Estimates from a network trained on simulations for known or invented materials (not calculations):

The (010) surface of Mg2InGa2 (C2/m) was studied in ML-r2SCAN, where its vacuum work function equals 4.10 eV.
Bi1 C2 Zr3 (P6₃/mmc, No. 194) was studied in ML-r2SCAN, where its formation energy equals -0.86 eV per atom.
the PtSn₂/6H-SiC (0001̄) metal-semiconductor junction was studied in ML-r2SCAN with HSE06 band edges (remark: this method failed a lab check), where its barrier height Φ_Bn equals 1.13 eV.
Ge4 Ni9 Rh3 Sc2 Ti6 (P1, No. 1) was studied in ML-r2SCAN, where its plasma frequency equals 1.58 eV.
Cd1 O6 Pb2 Pu1 (C2/m, No. 12) was studied in ML-r2SCAN+U and HSE06, where its high-frequency relative permittivity equals 5.48.
The (302̄) facet of Cu29 Fe12 Sn2 Sr3 Ti2 (P2/m, No. 10) was studied in ML-r2SCAN, where its surface energy equals 1.42 J/m2.
Ni₇₈La₆Co₁₆ amorphous alloy was studied in ML-r2SCAN (remark: a learned potential made the glass), where its formation energy per atom (E_form) equals 0.06 eV per atom.
Within ML-r2SCAN with hybrid band edges, a-Ti₀.₉La₀.₁O₁.₉₅ in contact with InAs (remark: a learned potential made the glass; this method failed a lab check) is found to have a CBO (Ti₀.₉La₀.₁O₁.₉₅ minus InAs) of 2.06 eV.
Within ML-r2SCAN and HSE06, Ba1 F5 Pb1 (C2/c, No. 15) is found to have a high-frequency relative permittivity of 2.48.
In0.8125Al0.1875Sb/Cd0.125Mg0.875Te on CdTe(001) was studied in ML-HSE06 + spin-orbit coupling (remark: this method failed a lab check), where its ΔE_c (Cd₀.₁₂₅Mg₀.₈₇₅Te relative to In₀.₈₁₂₅Al₀.₁₈₇₅Sb) equals 0.98 eV.
Within ML-r2SCAN+rVV10, Ce3 Cs6 La5 Se16 Tl2 (P1̄, No. 2) is found to have an average lattice thermal conductivity κ_L at 300 K without isotope scattering (Boltzmann transport equation, r2SCAN) of 0.82 W m⁻¹ K⁻¹.
AgRhSe2 (R-3m) was studied in ML-r2SCAN+rVV10 (remark: without LO-TO splitting), where its top zone-centre optical mode equals 283 cm-1.
Within ML-r2SCAN+rVV10, a bilayer of GaSTe (remark: this method failed a lab check) is found to have a reversible work of separation per unit interface area of 0.285 J/m2.
Within ML-r2SCAN+rVV10, Br3 F17 K6 Mg3 (P31m, No. 157) is found to have a bulk modulus B of 40.0 GPa.
Within an ML model of the study of a defect (r2SCAN, against HSE06's band edges), Zn at an interstitial site (Znᵢ) in Ba4 O10 Ti3 (Fmm2, No. 42) (remark: further charges may be stable) is found to have a defect formation energy for a midgap Fermi level, minimized over the allowed atomic chemical potentials of 1.82 eV.
The (311̄) facet of Ga1 O5 Pb1 Ta1 (C2/c, No. 15) was studied in ML-r2SCAN, where its surface energy equals 0.76 J/m2.